# Estimates from a network trained on simulations for possibly hypothetical materials

[ML-r2SCAN with HSE06 band edges] NiP3 on BeTe(110) (remark: this method failed a lab check): φ_Bp = 0.67 eV
[ML-HSE06] monoclinic C22H18Au4N4 [C2/m]: estimated smallest direct gap = 2.62 eV
[ML-r2SCAN+rVV10] C12F16Cl2CuN2O3 [P-1]: ΔE to next VB (same spin) = 0.421 eV
[ML-r2SCAN+U] orthorhombic Ba3(SbO4)2 [Cmce]: elastic stiffness C44 = 30.2 GPa